Machine-learning estimates, not calculations

compound	space group	case	method	result
HfO2	Pca21	N_O substitutional defect immediately neighbouring the O monovacancy	surrogate HSE06	association energy for N_O(-1) + v_O(+2) → N_O–v_O(+1) 0.77 eV
alpha-quartz GeO2	P3121	complex of F at an interstitial site and S at a site normally held by O at nearest-neighbour separation	ML-estimated HSE06	E_B (neutral) 1.61 eV
wurtzite AlN	P63mc	complex of K at an interstitial site and Mn at a site normally held by Al at nearest-neighbour separation	surrogate HSE06	fixed-charge binding energy (q = 0) 0.9 eV
diamond cubic Si	Fd-3m	nearest-neighbour pair of Sb substituting for Si and one Li atom in an interstitial position	ML-estimated HSE06	binding energy in the neutral charge state -0.1 eV
tungstenite (WS2)	P63/mmc	complex of a Ta atom occupying a W site and a Li interstitial	estimated HSE06	binding energy when E_F lies at the conduction band's bottom 0.47 eV
zinc-blende ZnSe	-	O on Se's site next to Zr on Zn's site	ML-HSE06	fixed-charge binding energy (q = 0) 0.48 eV
alpha-quartz SiO2	-	Mg on Si's site next to Se on O's site	ML-estimated HSE06	charge-neutral pair binding energy 4.14 eV
anatase TiO2	-	N_O-Sb_Ti pair	surrogate HSE06	binding energy for all-neutral constituents 2.25 eV
Hf0.5Zr0.5O2 in hafnia's polar orthorhombic form, with Hf and Zr in alternate (001) planes	-	Al replacing a Zr atom paired with Mg at a Zr site	ML-predicted HSE06	charge-neutral pair binding energy 1.42 eV
hafnon, HfSiO4	-	Si substituting for Hf paired with a Mn interstitial	ML-estimated HSE06	Fermi-level-dependent binding energy at mid-gap 2.12 eV
zinc-blende InP	-	tin in place of one indium atom beside calcium on the indium site	ML-HSE06	binding energy evaluated at the valence band's top 0.3 eV
rutile SnO2	-	yttrium on the tin site next to a zinc atom occupying a tin site	surrogate HSE06	pair binding energy at total charge -1 0.88 eV
m-ZrO2	-	nearest-neighbour configuration of Ag substituting for Zr and substitutional N on the O site	ML-HSE06	binding energy (positive if they attract) (Ag_Zr(-1) + N_O(-1) → Ag_Zr–N_O(-2)) 1.35 eV
theta-Al2O3	-	V_O vacancy beside a calcium atom occupying an aluminum site	ML-predicted HSE06	binding energy (positive if they attract) (Fermi level at mid-gap) 2.12 eV
hexagonal La2O3	-	N_O-K_i pair	surrogate HSE06	binding energy associated with N_O(0) + K_i(+1) → N_O–K_i(+1) 0.05 eV
beta-Si3N4	P63/m	one Cd atom in place of a host Si atom paired with a single Ga atom replacing Si at nearest-neighbour distance	ML-HSE06	binding energy (positive if they attract) (Cd_Si(0) + Ga_Si(0) → Cd_Si–Ga_Si(0)) 0.42 eV
zircon, ZrSiO4	-	complex of Re on the Zr site and a Zn atom occupying a Si site	ML-predicted HSE06	complex binding energy, Re_Zr(+3) + Zn_Si(-2) → Re_Zr–Zn_Si(+1) 2.46 eV
3C-SiC	-	C_Si-Te_Si pair	ML-HSE06	stabilization energy of the pair in C_Si(0) + Te_Si(+2) + 2 e⁻ → C_Si–Te_Si(0) 0.39 eV
c-BN	-	single P atom replacing B with Fe at a site normally held by B as its nearest neighbour	surrogate HSE06	fixed-charge binding energy (q = +1) 1.96 eV
β-Ga2O3	-	complex of Ge at a Ga site and substitutional Sr on the Ga sublattice	ML-HSE06	binding energy (positive if they attract) (between neutral defects) 3.79 eV
hexagonal GaN	-	one Li atom in an interstitial position next to a single C atom replacing Ga	estimated HSE06	binding energy evaluated at mid-gap 0.32 eV
bixbyite In2O3	-	interstitial Ni beside Hf at an In site	surrogate HSE06	binding energy (positive if they attract) (between neutral defects) 0.03 eV
cuprite Cu2O	-	interstitial Cl adjacent to one N atom in place of a host O atom	ML-estimated HSE06	binding energy (Fermi level at mid-gap) 1.02 eV
zinc-blende CdTe	F-43m	Br on the Te sublattice paired with Na substituting for Cd at nearest-neighbour distance	surrogate HSE06	binding energy with pair and constituents neutral 2.25 eV